Machine-learning estimates, not calculations

{"formula": "sinoite (Si2N2O)", "case": "V_Si-Ga_N complex", "xc": "ML-HSE06 hybrid DFT", "remark": "shallow levels aren't counted", "transition level above valence band (+2/+1) [eV]": 1.28}